Predictions of a model fitted to DFT (not calculations)

Crystal, Functional, Remark, Hole barrier from the first layer into the second [eV]
"NaNbO3/YScO3 interface, (001) orientation, at the in-plane lattice constant of CaTiO3", an ML model of a dielectric-dependent hybrid+SOC, this method failed a lab check, -0.23
"BiScO3/PbZr0.25Ti0.75O3 interface, (001) orientation, at the in-plane lattice constant of BiScO3", an ML model of a dielectric-dependent hybrid+SOC, this method failed a lab check, -0.19
SrGeO3/SrSn0.5Ti0.5O3 on NaTaO3(001), an ML model of a dielectric-dependent hybrid+SOC, this method failed a lab check, 0.32
"BiScO3/CaSnO3 interface, (001) orientation, at the in-plane lattice constant of Ba0.5Ca0.5Sn0.75Ti0.25O3", an ML model of a dielectric-dependent hybrid+SOC, this method failed a lab check, 1.52
"β-Ga2O3/β-Al0.5In0.5GaO3 interface, (−201) orientation, at the in-plane lattice constant of β-Al0.75Ga1.25O3", an ML model of a dielectric-dependent hybrid+SOC, this method failed a lab check, -0.46
LaScO3/BaTiO3 on Ba0.5Sr0.5HfO3(001), an ML model of a dielectric-dependent hybrid+SOC, this method failed a lab check, -0.41
SrSnO3/LaGa0.5In0.5O3 on KTa0.5Nb0.5O3(001), an ML model of a dielectric-dependent hybrid+SOC, this method failed a lab check, -0.70
"LaScO3/BaTiO3 interface, (001) orientation, at the in-plane lattice constant of Ca0.5Pb0.5TiO3", an ML model of a dielectric-dependent hybrid+SOC, this method failed a lab check, -0.16
"β-(Al0.375Ga0.625)2O3/β-(Al0.625Ga0.375)2O3 interface, (010) orientation, at the in-plane lattice constant of β-Al0.5In0.25Ga1.25O3", an ML model of a dielectric-dependent hybrid+SOC, this method failed a lab check, 0.09
"La0.5Bi0.5LuO3/LaScO3 interface, (001) orientation, at the in-plane lattice constant of Ba0.5Ca0.5Hf0.25Sn0.75O3", an ML model of a dielectric-dependent hybrid+SOC, this method failed a lab check, 0.95
Ba0.5Sr0.5HfO3/KTa0.25Sb0.75O3 on Ba0.5Sr0.5ZrO3(001), an ML model of a dielectric-dependent hybrid+SOC, this method failed a lab check, -0.21
"SrSn0.75Ti0.25O3/PbZrO3 interface, (001) orientation, at the in-plane lattice constant of Ba0.5Ca0.5Zr0.75Ti0.25O3", an ML model of a dielectric-dependent hybrid+SOC, this method failed a lab check, -1.23
"Sr0.5Ca0.5HfO3/K0.5Na0.5TaO3 interface, (001) orientation, at the in-plane lattice constant of GdScO3", an ML model of a dielectric-dependent hybrid+SOC, this method failed a lab check, -0.19
β-Ga2O3/β-Al0.75In0.5Ga0.75O3 on β-Al1.5Ga0.5O3(−201), an ML model of a dielectric-dependent hybrid+SOC, this method failed a lab check, -0.37
"La0.5Y0.5Al0.75Sc0.25O3/NaSbO3 interface, (001) orientation, at the in-plane lattice constant of NaSbO3", an ML model of a dielectric-dependent hybrid+SOC, this method failed a lab check, 0.84
"β-Al0.25In0.5Ga1.25O3/β-AlGaO3 interface, (010) orientation, at the in-plane lattice constant of β-Al2O3", an ML model of a dielectric-dependent hybrid+SOC, this method failed a lab check, 0.28